Approximate values: calculated results with some random noise added.

For reference, the approximate r²SCAN free energy of segregation to grain boundaries for tin in silver at 500 K is about -0.15 eV.
Question: For monoclinic Cu$_{2}$GeSe$_{3}$(010) on a rhombohedral SrCN$_{2}$(01$\bar{1}$2) substrate, what is the conduction offset (film less substrate) in approximate r²SCAN+rVV10 with HSE06 band edges? Answer: -1.43 eV.
The approximate r²SCAN functional places the segregation energy at the deepest site for gallium in aluminum at 450 K at -0.38 eV.
The approximate r²SCAN with HSE06 band edges data give the electron barrier for the Mo$_{5}$Si$_{3}$/GaN(10$\bar{1}$0) metal-semiconductor junction (remark: this method failed its lab check) as about 0.8 eV.
Approximate r²SCAN+rVV10 with HSE06 band edges puts the electron barrier for P-6m2 MoC(10-10) on P63/mmc CuAlO2(10-10) (remark: this method failed a lab check: a barrier's change between two metals on one substrate) at 2.82 eV.
When orthorhombic BaTiO$_{3}$(010) on an orthorhombic MoO$_{3}$(100) substrate is treated with approximate r²SCAN+rVV10 with HSE06 band edges, the conduction offset (film less substrate) is 2.4 eV.
Result for the (B$_\text{Ge}$ + Ga$_\text{Ge}$) complex in α-germanium, approximate r²SCAN level, lowest energy found relative to the nearest pair (charge -2, 4.71 Å apart): -0.03 eV.
The transition level below conduction band (0/-2) that approximate HSE06 assigns to the (Si$_\text{Al}$ + Si$_\text{Al}$) complex in θ-aluminum(III) oxide (C2/m) is about 0.62 eV.
At the approximate r²SCAN level, the vacancy formation energy for the Ru–vacancy pair moving on the Mo sublattice in bcc molybdenum is about 3.31 eV.
The short answer is that the approximate r²SCAN+rVV10 work of separation for cubic SiC$_{2}$N$_{4}$(111)/cubic Mg$_{2}$Sn(111) is about 1.71 J/m².
Approximate r²SCAN puts the upper bound on the migration barrier (in all three dimensions) for C interstitial migration in monoclinic zirconium(IV) oxide (2- charge state) at 2.1 eV.
Modelling the RhGe/AlGaN$_{2}$(0001) metal-semiconductor junction (remark: this method failed its lab check) with approximate r²SCAN with HSE06 band edges, one finds that the hole barrier is 2.26 eV.
